crystal; functional; interfacial energy [J/m²]
IrSi in contact with InAlAs₂(110); ML-r2SCAN; 1.24
YRh₅ in contact with diamond(111); ML-r2SCAN; 2.78
TaSi₂ in contact with Ge(111); ML-r2SCAN; 1.66
Mo₃Si in contact with 6H-SiC(0001); ML-r2SCAN; 2.26
TaNi₃ in contact with InAlP₂(110); ML-r2SCAN; 0.83
CoSi₂ in contact with AlSb(001); ML-r2SCAN; 1.37
Mn3Si on Ge(001); ML-r2SCAN; 2.04
ScP in contact with CdS(10-10); ML-r2SCAN; -0.20